Estimates, from a fitted model

# ML-estimated melting point [K]; ML-estimated highest phonon frequency ω_max [cm⁻¹]
Rb3LaH6 (Fm-3m) = 890, 1100
SnP2 (tin phosphide) = 930, 390
WZr2 = 2100, 210
EuZnGeSe4 = 1200, 280
LiP2Br10Cl = 370, 480
Ga2Pd intermetallic = 980, 200
Ge4P3 = 860, 340
Li5Te3 = 1300, 330
HfRh0.3Ir0.7 intermetallic = 2600, 180
Sr2La2O5 = 2200, 550
Mn2Ti3 intermetallic = 1600, 330
ClH3LiN = 550, 2700
tetragonal Al26In9Ru8 intermetallic (P4/mbm, no. 127) = 1300, 410
BeSiP2 = 2000, 610
CrTaSi (chromium tantalum silicide) = 2300, 470
PrH3 (praseodymium hydride) = 1400, 1400
Tl4Te3 (thallium telluride) = 670, 130
RbTlI4 (rubidium thallium iodide) = 570, 150
Sm26Ni8Sn9 intermetallic = 1200, 170
Sr2Mg(ScO3)2 = 2100, 700
EuI3 = 840, 140
cubic Rb0.58Cs0.42Cl (rubidium cesium chloride) (Fm-3m, no. 225) = 920, 130
Ti0.98Sn0.02 intermetallic = 1800, 230
Sc3B5 = 2500, 770
LaCl0.91F0.1O0.015 = 1400, 260
ClK0.89Rb0.11 = 960, 160
cubic Nb6CrPd intermetallic (Pm-3, no. 200) = 1800, 280
YbGa3 intermetallic = 1100, 220
Zn13Ru = 940, 240
cubic Cs3SmCl6 (cesium samarium chloride) (Fm-3m, no. 225) = 1100, 250
Eu2N2O5 = 990, 1200
SnCl4 (tin chloride) = 290, 400